# Output of a DFT surrogate for known or invented materials (not simulated directly)

ML-BEEF-vdW, on RPBE's structures predicts that SrNi3Si2(0001) (space group P6_3/mmc) has an adsorption energy ΔE_ads of CO calculated with the BEEF-vdW functional of -1.3 eV.